Estimated by a model fitted to DFT

With ML-predicted DFT-HSE06, we obtain for the Li–Ni complex (Liᵢ–Niᵢ) in ferroelectric orthorhombic HfO₂ (remark: shallow levels aren't counted) a transition level below conduction band (+4/+3) of 5.2 eV. Calculations on the Be–Fe complex (Be_Al–Fe_Al) in alpha-Al₂O₃ [R-3c, rhombohedral] with surrogate DFT-HSE06 (remark: shallow levels aren't counted) yield a transition level below conduction band (+3/+2) of 8.07 eV. With ML-estimated DFT-HSE06, we obtain for As on N's site next to Hf on Al's site in wurtzite AlN [P63mc] (remark: shallow levels aren't counted) a transition level below conduction band (+2/+1) of 4.86 eV. With ML-DFT-HSE06, we obtain for the N–Nb complex (N_O–Nb_Ga) in monoclinic Ga₂O₃ (remark: shallow levels aren't counted) a transition level below conduction band (+3/+1) of 3.22 eV. With ML-predicted DFT-HSE06, we obtain for the Cd–Mg complex (Cd_Si–Mg_Si) in β-Si₃N₄ [P6₃/m, hexagonal] (remark: shallow levels aren't counted) a transition level below conduction band (-2/-3) of 3.62 eV. With estimated DFT-HSE06, we obtain for the S–Ti complex (S_O–Ti_Zr) in monoclinic ZrO₂ [P2₁/c, monoclinic] (remark: shallow levels aren't counted) a transition level below conduction band (+2/0) of 3.19 eV. With ML-DFT-HSE06, we obtain for In on Si's site next to Zn on Si's site in 4H-SiC [P63mc] (remark: shallow levels aren't counted) a transition level below conduction band (-2/-3) of 1.4 eV.